Ca(111)/ReB2(11−20) stack
functional: ML-r2SCAN+rVV10
remark: this method failed a lab check
ideal work of separation: 3.0 J m⁻²

Ce(001) on TiO2(110) (rutile structure)
functional: ML-r2SCAN+rVV10
remark: this method failed a lab check
ideal work of separation: 2.9 J m⁻²

K(110)/NaCl(001) stack
functional: ML-r2SCAN+rVV10
remark: this method failed a lab check
ideal work of separation: 0.2 J m⁻²

Cr(110)/MoSi2(101) stack
functional: ML-r2SCAN+rVV10
remark: this method failed a lab check
ideal work of separation: 4.2 J m⁻²

Mo(110)/O-terminated PtCoO2(01−11) stack
functional: ML-r2SCAN+rVV10
remark: this method failed a lab check
ideal work of separation: 3.7 J m⁻²

K(110) on TiSi2(001) (C54 structure)
functional: ML-r2SCAN+rVV10
remark: this method failed a lab check
ideal work of separation: 0.8 J m⁻²

Bi(0001)/ZnWO4(010) stack
functional: ML-r2SCAN+rVV10
remark: this method failed a lab check
ideal work of separation: 0.4 J m⁻²

In(101)/MgF2(100) stack
functional: ML-r2SCAN+rVV10
remark: this method failed a lab check
ideal work of separation: 0.2 J m⁻²

Tl(0001)/ZrO2-terminated BaZrO3(001) stack
functional: ML-r2SCAN+rVV10
remark: this method failed a lab check
ideal work of separation: 0.6 J m⁻²

Al(001)/Y-terminated YB2(0001) stack
functional: ML-r2SCAN+rVV10
remark: this method failed a lab check
ideal work of separation: 2.6 J m⁻²

K(110) on V-ended SrVO3(001) (cubic perovskite structure)
functional: ML-r2SCAN+rVV10
remark: this method failed a lab check
ideal work of separation: 1.3 J m⁻²

Re(0001)/Sr-terminated SrHfO3(101) stack
functional: ML-r2SCAN+rVV10
remark: this method failed a lab check
ideal work of separation: 1.1 J m⁻²

Cr(110)/corundum-structured Ga2O3(01−12) stack
functional: ML-r2SCAN+rVV10
remark: this method failed a lab check
ideal work of separation: 2.5 J m⁻²

Re(0001) on ZnTiO3(10−14) (ilmenite structure)
functional: ML-r2SCAN+rVV10
remark: this method failed a lab check
ideal work of separation: 1.7 J m⁻²

Ni(111)/W2C(111) stack
functional: ML-r2SCAN+rVV10
remark: this method failed a lab check
ideal work of separation: 4.0 J m⁻²

Re(0001)/SrVO3(110) stack
functional: ML-r2SCAN+rVV10
remark: this method failed a lab check
ideal work of separation: 1.8 J m⁻²